# ML estimates for real and hypothetical materials (not calculations)

When P212121 Ag2SiO3(001) on I-42d AgAlS2(101) is calculated with ML-r2SCAN+rVV10 (remark: this method failed a lab check), the work of separation is 1.7 J/m².
When Sc3In/GaN (000-1) is calculated with ML-r2SCAN, the interface energy is -2.7 J/m².
We ran ML-r2SCAN on BiGePPt10Si (F-43m, cubic) and found that its bulk modulus is 203 GPa.
We ran ML-HSE06 on the (211) face of As2BaMg2 (Fd-3m, cubic) (from the bulk band edges) and found that its ionization energy is 4.0 eV.
We ran ML-r2SCAN+U on AlFeO5PbZn (P2_12_12_1, orthorhombic) and found that its energy of formation is -2.1 eV/atom.
When monolayer BiOCl on PdBi2 is calculated with ML-r2SCAN+rVV10, the unrelaxed work of separation is 0.3 J/m².
When the (010) surface of Sr3MnSn2Au6Se12 (Pna21) is calculated with ML-r2SCAN+rVV10, the ionization energy is 5.6 eV.
When Sc3CoC4/H-terminated diamond (111) is calculated with ML-r2SCAN, the interface energy is 0.4 J/m².
When Ho2Ge3TeO8 (P-1) is calculated with ML-r2SCAN, the bulk modulus is 91 GPa.
When AlAsO8V2 (Pnma, orthorhombic) is calculated with ML-r2SCAN+U, the mean electron mass is 4 m_e.
We ran ML-r2SCAN with HSE06 band edges on the Fe_Ta defect in O4TaY (P2/c, monoclinic) (remark: further charges may be stable) and found that its transition level above valence band (0/-1) is 1.8 eV.
When cubic LiH (100) on tetragonal Ba3In2O6 (001) is calculated with ML-r2SCAN+rVV10 with HSE06 band edges, the valence offset (film less substrate) is 0.9 eV.
We ran ML-HSE06+D3 on Cs8Cu3Li5Se8 (Pm, monoclinic) and found that its estimated band gap is 2.4 eV.
When Ho2Ni12Ge7 (P-6) is calculated with ML-r2SCAN (remark: 4f levels left out), the estimated band gap is 0.0 eV.
We ran ML-r2SCAN+rVV10 on orthorhombic InOF (100) with a tetragonal Ba3In2O6 (001) overlayer (remark: this method failed a lab check) and found that its work of separation is 1.2 J/m².
We ran an ML model of the study of adsorption in HSE06+D4 (starting from r2SCAN+rVV10's structures) on the (001) face of Sn3Ti (P2_1/m, monoclinic) and found that its adsorption energy of O by HSE06+D4 is 0.1 eV.
We ran ML-r2SCAN on Ni8P6ScSr2 (Pmmm, orthorhombic) and found that its shear modulus is 64 GPa.
When amorphous Nb0.6Al0.4Te1.8N0.2 on GaN is calculated with ML-r2SCAN with hybrid band edges (remark: a learned potential made the glass; this method failed a lab check), the electron barrier is 0.9 eV.
We ran ML-HSE06 + SOC on In0.3125Ga0.6875P/Al0.5625Ga0.4375As0.9375P0.0625 on GaAs0.75Sb0.25(001) (remark: this method failed a lab check) and found that its electron barrier from the first layer into the second is 0.1 eV.
When tetragonal CaMoO4 (112) on B4C3 (100) (I-43d) is calculated with ML-r2SCAN+rVV10 with HSE06 band edges, the valence offset (film less substrate) is -3.9 eV.
When IrNiTa (Pnma, orthorhombic) is calculated with ML-r2SCAN, quasi-harmonic to first order, the mean linear thermal expansion at 300 K by r2SCAN is 7 10⁻⁶/K.
When CuC6N6H4O2 in bilayer form is calculated with ML-r2SCAN+rVV10 (remark: this method failed a lab check), the work of separation is 0.26 J/m².
When the (0001) surface of NaZn6At2 (P-3m1) is calculated with ML-r2SCAN, the work function is 3.9 eV.
We ran ML-r2SCAN+rVV10 on amorphous B35Al33Si32 oxide (remark: a learned potential made the glass) and found that its density is 2.3 g/cm³.
When Ca2NiTeO6 (C2/c) is calculated with ML-r2SCAN+U, the mean electron mass is 0.5 m_e.
When the N_S defect in BiGaIr2S6 (P2_1/m, monoclinic) (Δμ at the growth limit of lowest defect ΔHf) is calculated with ML-r2SCAN with HSE06 band edges (remark: further charges may be stable), the formation energy with Fermi level in mid gap is 2.4 eV.
When Cl4Co4N2O13 (P-1, triclinic) is calculated with ML-r2SCAN+U, the bulk modulus is 39 GPa.
When the (10-12) face of BBeLa (P6_3/mmc, hexagonal) is calculated with ML-r2SCAN, the surface energy is 0.9 J/m2.
We ran ML-PBEsol on AuNbTa (P4/nmm, tetragonal) and found that its phonon-limited resistivity at 300 K is 22 μΩ cm.
When Vac_As migration in Ag5AsSe4 (P1, triclinic) (ion charge: 1, path: the easiest) is calculated with ML-HSE06 on a learned potential's paths, the migration barrier is 0.8 eV.
When Ca2RuS6Zr (P2_1/c, monoclinic) is calculated with ML-r2SCAN, the shear modulus is 40 GPa.
We ran ML-r2SCAN+rVV10 on cubic BaSnO3 (110) with a tetragonal MnO2 (110) overlayer, fit 2 (remark: this method failed a lab check) and found that its work of separation is 2.0 J/m².